1. Pt (001)/BaO (001) interface: ML-r2SCAN+rVV10 (remark: this method failed a lab check) ideal work of separation 1.45 J m⁻²